Neural-network predictions for known or invented materials.

Crystal, Symmetry, Case, Theory, Remark, Result
Ru, Pm-3n, dilute Co solute, ML-r²SCAN, -, enthalpy of solution from the pure element 0.5 eV
amorphous Sb82Y18 oxynitride with 9% N, -, -, an ML model of a learned potential, -, specific mass 5.0 g/cm3
Y₂MnSe₄, Fd3̄m, -, ML-r2SCAN+rVV10 and PBEsol+U, -, high-frequency dielectric constant ε∞ 6.9
ZnSiO₃(110)/trigonal SiO₂(011̄1) stack, -, -, ML-r2SCAN+rVV10 with HSE06 band edges, -, valence band offset (ZnSiO₃ relative to SiO₂) 0.5 eV
Li₆₀Ta₁₁VO₆₀, C2/m, -, ML-r²SCAN, without LO-TO splitting, top zone-centre optical mode 837 1/cm
EuGa(VO4)2, R3m, -, ML-HSE, -, predicted Eg 3.2 eV
Sc₄TaAl₃, I4/mcm, (101) surface, ML-r²SCAN, -, workfunction 3.6 eV
"SrTi₀.₇₅Sn₀.₂₅O₃/KNb₀.₇₅Ta₀.₂₅O₃ interface, strained to LaSc₀.₅In₀.₅O₃ (001)", -, -, an ML model of a dielectric-dependent hybrid with spin–orbit coupling, this method failed a lab check, valence band offset (SrSn₀.₂₅Ti₀.₇₅O₃ relative to KTa₀.₂₅Nb₀.₇₅O₃) -0.1 eV
"Sr₀.₅Ba₀.₅TiO₃/LaGaO₃ interface, strained to KSbO₃ (001)", -, -, an ML model of a dielectric-dependent hybrid with spin–orbit coupling, this method failed a lab check, conduction band offset (LaGaO₃ relative to Ba₀.₅Sr₀.₅TiO₃) 2.0 eV
ScAl₃ in contact with O-terminated diamond(100), -, -, ML-r2SCAN with HSE06 band edges, this method failed a lab check, ΦBn 3.1 eV
YAuGa4, Cmcm, -, ML-r2SCAN+rVV10, -, unscreened plasma frequency 4.6 eV
KNi₂CoO₆, C2/m, "(100) surface, from the bulk band edges", ML-HSE, -, valence band maximum below the vacuum level 4.8 eV
amorphous SiO2/HfO2 with an oxide layer of 75% Yb and 25% Li, -, -, ML-r²SCAN, a learned potential made the glass; this method failed a lab check; the HfO2 is largely crystalline, threshold voltage shift -0.50 V
Cs₂CaTl₂ZnF₁₂, C2/c, -, ML-r²SCAN, -, me* 0.8 m_0
Sc₃NbCu₄, P4̄m2, -, ML-r²SCAN, -, ΔHf -0.1 eV per atom
Ga₂V₃Re, P6₃/mmc, (101̄2) surface, ML-r²SCAN, -, surface energy σ 2.3 J m-2
P-3m1 PdTe2(0001) on I4/mmm Ca4As2O(101), -, -, ML-r2SCAN+rVV10, this method failed a lab check, work of separation per unit area 0.9 J m-2
film of Mo₃Cd on a-HfO₂, -, -, ML-r²SCAN, a learned potential made the glass, unrelaxed work of separation 1.2 J m-2
LaZnAl₃, I4mm, (100) surface, ML-r²SCAN, -, workfunction 3.9 eV
SrTlCrGeS₅, P2₁/m, -, ML-r²SCAN, -, high-frequency dielectric constant ε∞ 6.7
"a-Zr-Bi-O-N (cation ratio Zr:Bi = 60:40, N/(N+O) = 0.2)", -, -, ML-r²SCAN, a learned potential made the glass, static k value 27
"Ru₅Si₃(010)/AlSb(110), lattice match 2", -, -, ML-r2SCAN+rVV10, this method failed a lab check, work of separation per unit area 2.5 J m-2
amorphous Al48Si39Y13 oxide, -, -, ML-r2SCAN with HSE06's shift, a learned potential made the glass; this method failed a lab check, predicted optical band gap (Tauc) 6.3 eV
SiC, P3m1, "Ga substitutional on Si (Ga_Si), at the defect's most favorable μ limit", ML-r2SCAN with HSE06 band edges, further charges may be stable, defect formation energy at mid-gap 1.3 eV
K₃TeSe₂, P6̄2m, -, ML-HSE, -, predicted Eg 1.0 eV
Na₃TaO₄, C2/m, "(100) surface, from the bulk band edges", ML-HSE, -, valence band maximum below the vacuum level 5.0 eV
Ti₂CCl₂/single-layer WS₂ junction, -, -, ML-r2SCAN+rVV10, -, unrelaxed work of separation W_sep 0.3 J m-2
Ba₃Sb₂O₆, P1̄, -, ML-r²SCAN, -, me* 1.8 m_0
Sr4Ti3PdO12, P4/m, -, ML-HSE, -, high-frequency dielectric constant ε∞ 5.7
GaGe₂As, I4̄2d, T = 300 K, ML-r2SCAN+rVV10, -, phonon thermal conductivity of the isotopically pure crystal 31 W/mK
Pt₂Sn₃ in contact with Ga₂AsP(001), -, -, ML-r²SCAN, -, interfacial energy σ 0.8 J m-2
LiAl2TaW2N6, Cmcm, (010) surface, ML-r²SCAN, -, valence band maximum below the vacuum level 3.5 eV